A machine-learned model estimated all of the following values to approximate the stated functional; they are not calculations or measurements. Some random noise has been added.

The estimated r2SCAN functional places the work of separation for Ag(111) in contact with ZrO2-ended cubic perovskite-type BaZrO3(001) across an interface containing 2.8 atoms of N per square nanometre (remark: not checked against measurements) at 0.8 J/m2.
Density functional theory with estimated HSE06 puts the neutral-state binding energy for the Ni_Si substitutional defect next to Pd at an interstitial site in SiGe at 1.5 eV.
If estimated r2SCAN is used for a single Se atom replacing Si at the boundary between SiGe(110) and a film of IrGe (remark: an idealized interface), the resulting bulk-to-interface transfer energy (dopant energy at the best interface site minus that in the semiconductor) is about -2.3 eV.
Estimated HSE06 puts the pairing energy (isolated neutral defects minus neutral pair, positive if bound) for Pd at a site normally held by Si and the B_i defect on neighbouring sites in SiGe at about 3.3 eV.
The estimated HSE06 result for the binding energy (separated minus paired, all defects neutral) of Y substituting for Ge adjacent to the Nb interstitial in germanium is 2.4 eV.
This section concerns the centre in WS2 (P63/mmc) resulting from the capture of the Pd_i defect by the V_W defect, whose pair binding energy (neutral charge states, negative if unbound) in estimated HSE06 is about 3.42 eV.
The table lists the estimated HSE06 defect-defect binding energy for the Au-on-Y substitution and an interstitial Zr atom side by side in bixbyite Y2O3 (remark: all defects neutral) as 8.2 eV.
For Bi(0001) on matlockite-type BiOCl(001) with Zr at 7.4 atoms per nm² trapped beneath the film (remark: not checked against measurements), the film-substrate work of separation (including relaxation, with the impurity remaining on the surface where it is more stable) at the estimated r2SCAN level of theory is about 0.3 J/m².
For Ge substituting for Si at the interface of Si(111) with an overlayer of TaCr2 (remark: an idealized interface), we find the estimated r2SCAN dopant segregation energy (positive if the dopant prefers the semiconductor interior to every interface site) to be about -0.1 eV.
